These calculated values have been blurred a little, so none is exact.

In the case of a Mg substitutional on Al complexed with a Li substitutional on Al in wurtzite AlN, the E_rel (lowest found at r = 4.37 Å, q = -3, zero at the nearest pair) from approximate r2SCAN meta-GGA is -0.43 eV.
Here the E_m (3D) for Ga hopping between interstitial positions in diamond-cubic Ge (q=+1) is given by approximate r2SCAN meta-GGA as 1.43 eV.
Applied to Rh-vacancy-assisted migration of Rh-site Pd in fcc Rh, approximate r2SCAN meta-GGA gives the formation energy of a vacancy as 2.0 eV.
Entry for Pd(001) on VB(111) (CrB structure): approximate r2SCAN+rVV10 work of separation W_sep = about 4.32 J/m².
Approximate r2SCAN (VASP, unrelaxed) | substitutional Ga on Si site 1 (1 Ge and 3 Si neighbors) in layer 4 of the a-Ti0.33(Si,Ge)0.67/Si0.5Ge0.5 interface (sample 2) | ΔE_seg (bulk reference) | 0.16 eV
The approximate HSE06 hybrid DFT result for the complex binding energy for neutral defects (energy cost of separating the pair) of an interstitial H atom complexed with a Ca substitutional on Ga in alpha-GaN is about 4.3 eV.
The table lists the approximate HSE06 hybrid DFT complex binding energy for neutral defects (energy cost of separating the pair) for a Be monovacancy complexed with a F substitutional on O in bromellite (BeO) as about 8.06 eV.
For an O substitutional on C complexed with a B substitutional on C in 4H-SiC, approximate HSE06 hybrid DFT gives the complex binding energy for neutral defects (energy cost of separating the pair) as 2.4 eV.
Result for HgCdO2(100) on BeS(110), approximate r2SCAN+rVV10 with HSE06 band edges level, valence band offset of HgCdO2 with respect to BeS: about -0.20 eV.
The approximate r2SCAN meta-GGA prediction for the migration energy barrier E_m parallel to the (1 0 0) plane of Pd migration by the interstitial mechanism in HfO2 (P21/c, monoclinic, charge +2) is about 3.9 eV.
Using approximate r2SCAN meta-GGA, we find that the E_m (3D) for N hopping between interstitial positions in fcc Ag is 0.28 eV.
